Approximate values: calculated results with some random noise added.

Our approximate r²SCAN estimate of the segregation energy at the deepest site for Cu with Zr in solid solution (500 K) is -1.5 eV.
With the approximate r²SCAN functional, the segregation energy at the deepest site for B in Cu at 500 K works out to about -1.91 eV.
With approximate r²SCAN, the segregation energy at the deepest site for Y solute in hcp Co at 650 K is -1.7 eV.
The approximate r²SCAN prediction for the segregation energy at the deepest site of Pd with I in solid solution (600 K) is about -1.08 eV.
With exchange and correlation described by approximate r²SCAN, the segregation energy at the deepest site for Cu with Zr in solid solution (500 K) is -1.0 eV.
According to approximate r²SCAN, the segregation energy at the deepest site for Ru with Au in solid solution (900 K) equals about -1.01 eV.
If approximate r²SCAN is used for Ni with Ru in solid solution (750 K), the resulting segregation energy at the deepest site is about -0.33 eV.
[approximate r²SCAN] The segregation energy at the deepest site for Pt with Zn in solid solution (650 K) is -0.4 eV.
[approximate r²SCAN] The segregation energy at the deepest site for Mo with Bi in solid solution (450 K) is -2.10 eV.
In the case of Ru with Tl in solid solution (450 K), the segregation energy at the deepest site from approximate r²SCAN is -1.34 eV.
Q: What is the approximate r²SCAN segregation energy at the deepest site for Ru with C in solid solution (400 K)? A: -1.77 eV.
Approximate r²SCAN puts the segregation energy at the deepest site for Ga solute in hcp Co at 750 K at -0.06 eV.
What does approximate r²SCAN give for the segregation energy at the deepest site of Na in Au at 400 K? about -0.4 eV.
Approximate r²SCAN puts the segregation energy at the deepest site for Pd with C in solid solution (900 K) at -0.28 eV.
The predicted segregation energy at the deepest site for Pt with Tl in solid solution (750 K), using approximate r²SCAN, is -0.73 eV.
Approximate r²SCAN predicts the segregation energy at the deepest site for W in Ta at 500 K to be about 0.1 eV.
System: Ta with Si in solid solution (650 K); functional: approximate r²SCAN; segregation energy at the deepest site: -1.75 eV.
Using approximate r²SCAN, we find that the segregation energy at the deepest site for Co with Ti in solid solution (650 K) is -0.86 eV.
